Machine-learning estimates, not calculations

{"formula": "Zn (0001) on a RuB2 (110) substrate", "xc": "ML-estimated r2SCAN+rVV10", "remark": "this method has passed no lab check, and failed one on pairs that react", "work of separation [J/m²]": 1.9}
{"formula": "R-3m Bi4Se3 (0001) on an I4/mmm Ba4As2O (110) substrate", "xc": "ML-estimated r2SCAN+rVV10", "remark": "this method failed a lab check: work of separation", "work of separation [J/m²]": 0.5}
{"formula": "Fm-3m TiC (100) on a Pmmn TaNi3 (010) substrate", "xc": "ML-estimated r2SCAN+rVV10", "work of separation [J/m²]": 4.6}
{"formula": "Fm-3m Au(111) on P-4m2 AlInP2(100) [zincblende (110)]", "xc": "ML-estimated r2SCAN+rVV10", "remark": "this method failed a lab check: work of separation", "work of separation [J/m²]": 1.4}
{"formula": "P21/m ZrS3 (001) on a Pnna BiTaO4 (010) substrate", "xc": "ML-estimated r2SCAN+rVV10", "work of separation [J/m²]": 0.2}
{"formula": "R-3 MgPdF6 (0001) on an I4/mmm Bi2O2Se (103) substrate", "xc": "ML-estimated r2SCAN+rVV10", "work of separation [J/m²]": 0.9}
{"formula": "Pnma Nb2C (201) on a Fm-3m TbAs (100) substrate", "xc": "ML-estimated r2SCAN+rVV10", "work of separation [J/m²]": 2.3}
{"formula": "R-3m Bi3Se4 (0001) on a Pm-3m YbHg (100) substrate", "xc": "ML-estimated r2SCAN+rVV10", "work of separation [J/m²]": 2.8}